Surrogate-model predictions

With surrogate HSE06, we obtain for a nearest-neighbor pair of an extra, interstitial chromium atom and a zirconium atom occupying an indium site in bixbyite In2O3 (Ia-3) a binding energy associated with Zr_In(+1) + Cr_i(0) → Zr_In–Cr_i(+1) of 0.13 eV.
With surrogate HSE06, we obtain for C occupying one Hf site directly beside substitutional Ta on the Hf site in ferroelectric orthorhombic HfO2 (remark: shallow levels aren't counted) a (+3/+2) level measured from the valence band maximum of 0.62 eV.
With ML-HSE06, we obtain for Cr on Si's site next to P on C's site in 4H-SiC (P63mc) a stabilization energy of the pair in Cr_Si(0) + P_C(+1) → Cr_Si–P_C(+1) of 0.52 eV.
With estimated HSE06, we obtain for a C atom occupying a La site next to the La vacancy in hexagonal La2O3 a binding energy (positive if they attract) (C_La(-5) + v_La(-3) → C_La–v_La(-8)) of -1.48 eV.
With surrogate HSE06, we obtain for interstitial N next to interstitial vanadium (V, which isn't a vacancy) in C (Fd-3m) (remark: shallow levels aren't counted) a donor level (+/0) below Ec of 2.2 eV.
Calculations on Nb_In with a neighbouring V_In with charge -2 in InP (F-43m) (zinc-blende) with ML-HSE06 yield a migration barrier of 1.79 eV.
With ML-estimated HSE06, we obtain for fluorine on the sulfur site paired with an extra, interstitial nitrogen atom in 2H-MoS2 (P63/mmc) an energy released by the reaction F_S(0) + N_i(+1) → F_S–N_i(+1) of 0.78 eV.
With surrogate HSE06, we obtain for Ni_i carrying total charge +1 in ZrO2 (monoclinic) an energy barrier for diffusion (excluding formation) of 2.5 eV.
Calculations on the Cl-on-O substitution and Li substituting for Sc side by side in bixbyite Sc2O3 with surrogate HSE06 yield a complex binding energy with E_F at the conduction band's bottom of 0.9 eV.
With estimated HSE06, we obtain for Cu on Be moving with a neighbouring V_Be carrying total charge -2 in BeO (wurtzite) a diffusion barrier of 1.93 eV.
Calculations on a complex of B on the Cu site and Si replacing an O atom in cuprite Cu2O with ML-HSE06 yield a complex binding energy for total charge +1 of 0.99 eV.
Calculations on the C_Al-W_Al complex in α-Al2O3 (R-3c) with ML-predicted HSE06 (remark: shallow levels aren't counted) yield a position of the +4/+3 level above the VBM of 2.19 eV.